Formula, Space group, Functional, Result
tetragonal ordered Al0.75In0.25Cu, #139, ML-r²SCAN, "ħω_p (intraband, unscreened) 6.79 eV"
tetragonal RbClO4, #141, ML-r2SCAN+rVV10 shifted to the HSE06 gap, optical constant n at 589 nm 1.53
hexagonal Ca7H12I2, #174, ML-r²SCAN, m_e*[001] 1.89 mₑ
monoclinic Na3Sc2NpS6, #12, ML-r2SCAN+rVV10, vibrational Helmholtz free energy at 298 K -8 meV/atom
hexagonal NiFe3Ge2, #191, ML-r²SCAN, volume 12.9 Å³/atom
orthorhombic Zn6SeF11, #38, ML-r2SCAN+U, lateral contraction ratio ν 0.370
In0.8125Ga0.1875As/In0.625Al0.375As0.5625P0.4375 on In0.375Ga0.625As(001), -, ML-HSE06 + spin-orbit coupling, predicted band gap E_g of In0.625Al0.375As0.5625P0.4375 1.60 eV
triclinic Li6TaGeO6, #1, ML-r²SCAN, Young's modulus 123 GPa